Approximate values: calculated results with some random noise added.

For Se_As or Se_P at the In₀.₅Ga₀.₅P/GaAs(001) interface (1.56×10¹⁴ per cm²), we find the approximate HSE E(solute at interface) − E(solute in bulk In₀.₅Ga₀.₅P) to be about 0.02 eV.
With exchange and correlation described by approximate r²SCAN, the upper bound to the energy barrier for migration in three dimensions for Ga migration by the vacancy mechanism in TiO2 (I41/amd, anatase, on Ti's site, paired with a vacancy of Ti, charge -5) (remark: The guest and the vacancy have formal charges of one sign, so they may repel, and be kept together only by the definition) is about 2.40 eV.
If approximate PBE0 is used for the O-vacancy pair (O_N–V_Si) in sinoite (Si₂N₂O) (remark: O_N–v_Si can rearrange into a lower defect), the resulting (0/-1) CTL above the VBM is about 2.52 eV.
Checked the approximate r²SCAN maximum saddle-point energy of jumps in which the solute moves for Ta migration by the vacancy mechanism in CoSi2 (Fm-3m, fluorite-type, on Co's site, paired with a vacancy of Co) and got 2.64 eV.
For the In-Lu pair (In_Hf–Lu_Hf) in m-HfO₂ (remark: the host may rearrange around In_Hf–Lu_Hf(0)), we find the approximate HSE pair binding energy for neutral defects (positive means attraction) to be about 0.74 eV.
Using approximate r²SCAN, we find that the migration barrier in all three dimensions for Ru migration by the vacancy mechanism in Ni (Fm-3m, fcc, on Ni's site, paired with a vacancy of Ni) is 1.23 eV.
The approximate HSE functional places the E(solute at interface) − E(solute in bulk GaAs) for Zn_Al or Zn_Ga at the Al₀.₂₅Ga₀.₇₅As/GaAs(001) interface (1.56×10¹⁴ per cm²) at about -0.04 eV.
For the E(impurity at interface) − E(impurity in bulk Si) of Ga substituting for Ge or Si at the Ge/Si(110) heterointerface (0.8×10¹⁴ per cm²), approximate r²SCAN yields about -0.36 eV.
Method: approximate PBE0; property: (-1/-2) CTL above the VBM; structure: the Al-Al pair (Al_Ge–Al_Ge) in α-quartz GeO₂; value: 4.05 eV.
The approximate r²SCAN prediction for the migration barrier at least along [1 0 1] of vacancy-assisted diffusion of substitutional Ti on Ni sites in fluorite-type NiSi₂ (Fm-3m, No. 225) (remark: In r2SCAN the search met a form with two or more host atoms on other elements' sites, 1.3 eV under the path's top; The r2SCAN search in 96 sites also met a path whose top is at only about 2.2 eV) is 2.56 eV.
Note that the approximate PBE0 (+1/0) CTL above the VBM for the F-H pair (Fᵢ–Hᵢ) in InGaZnO₄ (P2/m, No. 10, an ordered alloy) is about 1.0 eV.
Here the VBM of SrGeO₃ relative to K₀.₅Na₀.₅TaO₃ for the SrGeO₃/K₀.₅Na₀.₅TaO₃ heterojunction, (001) orientation, at the in-plane lattice constant of SrTiO₃ is given by approximate dielectric-dependent hybrid + SOC as 0.4 eV.
The table lists the approximate r²SCAN migration barrier in all three dimensions for vacancy-assisted diffusion of substitutional Sn on Al sites in Al as 0.58 eV.
Result for the Al-Mg pair (Al_Si–Mg_Si) in beta-Si₃N₄ (P6₃/m, No. 176), approximate PBE0 level, (-2/-3) CTL above the VBM: 3.54 eV.
Q: What is the approximate r²SCAN monovacancy formation energy for vacancy-assisted diffusion of substitutional Re on Ni sites in Ni? A: about 1.46 eV.
Evaluating the pair binding energy for neutral defects (positive means attraction) for the C-F pair (C_O–F_O) in bixbyite In₂O₃ with approximate HSE gives about 0.28 eV.
